Surrogate-model predictions for real and hypothetical materials.

[ML-r2SCAN] MnCo4Cu8Pd3 in I4/mmm, tetragonal: heat of formation = -0.02 eV/atom
[ML-r2SCAN] KLiCdTe2 in I-4m2, tetragonal: ε∞ (r2SCAN) = 5.56